{"formula": "a-Y0.9Be0.1O1.45/1L-WSe2 heterojunction", "xc": "ML-r²SCAN with hybrid band edges", "remark": "a learned potential made the glass; this method failed a lab check", "CBO (insulator − the semiconductor) [eV]": 2.80}
{"formula": "a-Ta2Ge2O9/1L-MoS2 heterojunction", "xc": "ML-r²SCAN with hybrid band edges", "remark": "a learned potential made the glass; this method failed a lab check", "CBO (insulator − the semiconductor) [eV]": 1.30}
{"formula": "a-Y0.8Mg0.2S1.4/GaN heterojunction", "xc": "ML-r²SCAN with hybrid band edges", "remark": "a learned potential made the glass; this method failed a lab check", "CBO (insulator − the semiconductor) [eV]": 0.98}
{"formula": "a-Nb0.7Hf0.3O1.43N0.61/InP heterojunction", "xc": "ML-r²SCAN with hybrid band edges", "remark": "a learned potential made the glass; this method failed a lab check", "CBO (insulator − the semiconductor) [eV]": 0.90}
{"formula": "a-MgO0.73As0.18/4H-SiC heterojunction", "xc": "ML-r²SCAN with hybrid band edges", "remark": "a learned potential made the glass; this method failed a lab check", "CBO (insulator − the semiconductor) [eV]": -0.74}
{"formula": "a-Zr0.6Po0.4O2/GaN heterojunction", "xc": "ML-r²SCAN with hybrid band edges", "remark": "a learned potential made the glass; this method failed a lab check", "CBO (insulator − the semiconductor) [eV]": 0.86}
{"formula": "a-B0.7Al0.3O1.29N0.14/GaAs heterojunction", "xc": "ML-r²SCAN with hybrid band edges", "remark": "a learned potential made the glass; this method failed a lab check", "CBO (insulator − the semiconductor) [eV]": 3.68}
{"formula": "amorphous Dy0.7Ga0.3O0.91N0.39 on Si", "xc": "ML-r²SCAN with hybrid band edges", "remark": "a learned potential made the glass; this method failed a lab check; 4f levels left out", "CBO (insulator − the semiconductor) [eV]": 0.98}
{"formula": "a-Sc0.9Sr0.1O1.45/InSb heterojunction", "xc": "ML-r²SCAN with hybrid band edges", "remark": "a learned potential made the glass; this method failed a lab check", "CBO (insulator − the semiconductor) [eV]": 3.24}
{"formula": "amorphous Sc2Pr2O7 on GaN", "xc": "ML-r²SCAN with hybrid band edges", "remark": "a learned potential made the glass; this method failed a lab check; 4f levels left out", "CBO (insulator − the semiconductor) [eV]": 1.71}
{"formula": "a-Nb0.9P0.1O2.4/1L-MoTe2 heterojunction", "xc": "ML-r²SCAN with hybrid band edges", "remark": "a learned potential made the glass; this method failed a lab check", "CBO (insulator − the semiconductor) [eV]": -0.30}
{"formula": "amorphous Ca0.8Si0.2O1.2 on InP", "xc": "ML-r²SCAN with hybrid band edges, after melting in r²SCAN", "remark": "this method failed a lab check", "CBO (insulator − the semiconductor) [eV]": 2.55}
{"formula": "a-Mg0.6Ti0.4O1.4/Si heterojunction", "xc": "ML-r²SCAN with hybrid band edges", "remark": "a learned potential made the glass; this method failed a lab check", "CBO (insulator − the semiconductor) [eV]": 0.92}
{"formula": "amorphous Si0.6Tb0.4O1.8 on Si", "xc": "ML-r²SCAN with hybrid band edges", "remark": "a learned potential made the glass; this method failed a lab check; 4f levels left out", "CBO (insulator − the semiconductor) [eV]": 2.24}
{"formula": "a-Tb0.6Ti0.4O1.7/4H-SiC heterojunction", "xc": "ML-r²SCAN with hybrid band edges", "remark": "a learned potential made the glass; this method failed a lab check; 4f levels left out", "CBO (insulator − the semiconductor) [eV]": -0.08}
{"formula": "a-Ga0.8Si0.2O1.16N0.29/4H-SiC heterojunction", "xc": "ML-r²SCAN with hybrid band edges", "remark": "a learned potential made the glass; this method failed a lab check", "CBO (insulator − the semiconductor) [eV]": -0.58}
{"formula": "a-Tm0.7Mg0.3O0.82Pr0.35/GaN heterojunction", "xc": "ML-r²SCAN with hybrid band edges", "remark": "a learned potential made the glass; this method failed a lab check; 4f levels left out", "CBO (insulator − the semiconductor) [eV]": 0.79}
{"formula": "a-Al0.9Zn0.1O1.45/InGaSb2 heterojunction", "xc": "ML-r²SCAN with hybrid band edges", "remark": "a learned potential made the glass; this method failed a lab check", "CBO (insulator − the semiconductor) [eV]": 2.76}
{"formula": "a-Si0.6B0.4O1.8/AlGaAs2 heterojunction", "xc": "ML-r²SCAN with hybrid band edges", "remark": "a learned potential made the glass; this method failed a lab check", "CBO (insulator − the semiconductor) [eV]": 3.23}
{"formula": "a-Hf0.7Ga0.3O1.85/Si heterojunction", "xc": "ML-r²SCAN with hybrid band edges", "remark": "a learned potential made the glass; this method failed a lab check", "CBO (insulator − the semiconductor) [eV]": 1.18}
{"formula": "a-Y0.9Si0.1O1.55/InGaAs2 heterojunction", "xc": "ML-r²SCAN with hybrid band edges", "remark": "a learned potential made the glass; this method failed a lab check", "CBO (insulator − the semiconductor) [eV]": 2.80}
{"formula": "amorphous Lu0.9Ti0.1O1.55 on Si", "xc": "ML-r²SCAN with hybrid band edges", "remark": "a learned potential made the glass; this method failed a lab check", "CBO (insulator − the semiconductor) [eV]": 1.66}
{"formula": "a-Nb2O5/SiGe heterojunction", "xc": "ML-r²SCAN with hybrid band edges", "remark": "a learned potential made the glass; this method failed a lab check", "CBO (insulator − the semiconductor) [eV]": 0.41}
{"formula": "a-CaSiO3/Si heterojunction", "xc": "ML-r²SCAN with hybrid band edges", "remark": "a learned potential made the glass; this method failed a lab check", "CBO (insulator − the semiconductor) [eV]": 2.11}